Surrogate-model predictions for materials that may not exist.

At the ML-r²SCAN+rVV10 with HSE06 band edges level, Al at the Se position (Al_Se) in Bi3LaSe6 (#11) (in the growth that favours it most) (remark: further charges may be stable) shows a formation energy ΔEf with the Fermi level at the center of the bandgap of 2.31 eV.
According to ML-r²SCAN, HfMnRh (Cmcm) has a G-modulus of 74 GPa.
According to ML-r²SCAN, Re in the Al matrix (T = 400 K) has a GB segregation free energy of -0.31 eV.
According to ML-r²SCAN+U, InFeZn3O6 (#160) has an effective mass of holes of 3.17 m_0.
At the ML-r²SCAN level, the Nb_Ti + Ti_Nb antisite pair in Nb3TiC3 (#163) (charge: 0) shows a site-exchange energy for two neighboring atoms of 0.10 eV.
At the ML-r²SCAN level, amorphous Zr62Cu19Al12Ta7 (remark: a learned potential made the glass) shows a formation energy of -0.05 eV/atom.
At the ML-r²SCAN+rVV10 level, the (02-27) face of Bi2AuSr4 (#166) shows a surface energy of 0.53 J/m².
At the ML-r²SCAN level, amorphous titanium aluminum strontium lanthanum oxynitride (Ti0.74Al0.12Sr0.11La0.03O0.946N0.58) (remark: a learned potential made the glass) shows a total dielectric constant (electronic + ionic) of 27.1.
According to ML-r²SCAN with HSE06 band edges, Ge at the B position (Ge_B) in BaAl2O7B2 (#155) (in the growth that favours it most) (remark: further charges may be stable) has a formation energy ΔEf with the Fermi level at the center of the bandgap of 2.09 eV.
At the ML model of a dielectric-dependent hybrid + SOC level, a β-AlGaO3/β-AlGa0.5In0.5O3 heterostructure on β-Al0.5Ga1.5O3(−201) (remark: this method failed a lab check) shows a band offset CBM(β-AlIn0.5Ga0.5O3) − CBM(β-AlGaO3) of -0.64 eV.
At the ML-r²SCAN+rVV10 level, a-Se0.37Mg0.34Te0.2S0.09 (remark: a learned potential made the glass) shows a mass density (ρ) of 4.22 g/cm3.
At the ML-r²SCAN level, LaSeZn (#107) shows a G-modulus of 31.1 GPa.
At the ML-r²SCAN level, Mg3Cu2Mo (P4/mmm) shows a bulk elastic modulus of 81 GPa.
At the ML-r²SCAN with HSE06 band edges level, In at the Zr position (In_Zr) in Zr2N2S (#82) (in the growth that favours it most) (remark: further charges may be stable) shows a formation energy ΔEf with the Fermi level at the center of the bandgap of 2.27 eV.
According to ML-r²SCAN, TiNbCrIr (Cmcm) has a bulk elastic modulus of 232 GPa.
At the ML-r²SCAN+rVV10 level, amorphous Zn60Mg27Ga13 oxide (remark: a learned potential made the glass) shows an elastic modulus (E) of 98 GPa.
At the ML-r²SCAN+rVV10 level, amorphous Ta68Al17Zn15 oxide (remark: a learned potential made the glass) shows an elastic modulus (E) of 97 GPa.
According to ML-HSE, BiNiPd4 (#15) has an estimated bandgap energy of 0.00 eV.
According to ML-r²SCAN, a-As0.34Ge0.34Se0.32 (remark: a learned potential made the glass) has a total dielectric constant (electronic + ionic) of 16.6.
According to ML-r²SCAN+rVV10 with HSE06 band edges, corundum-type Al2O3(01−12) with a Sb(0001) overlayer has a Schottky barrier Φn of 4.69 eV.
According to ML-r²SCAN+rVV10, the 1L SnSe/Ni(100) interface has an unrelaxed work of adhesion of 2.90 J/m².
According to ML-r²SCAN, Rh2Nb11TiTa (#123) has a ħω_p of 4.68 eV.
According to ML-r²SCAN+rVV10, amorphous Nb6Sb57Te37 (remark: a learned potential made the glass) has a mass density (ρ) of 6.00 g/cm3.
At the ML-r²SCAN+rVV10 level, WO3(010) with a Pb(001) overlayer (remark: this method failed a lab check) shows a work of interfacial separation per unit area of 0.55 J/m².